According to ML-HSE06 with spin–orbit coupling, a CdS1−xSex (x = 0.75)/In0.875Ga0.125As0.5625Sb0.4375 heterostructure (substrate: GaSb(001)) (remark: this method failed a lab check) has a hole barrier from the first layer into the second of -1.29 eV.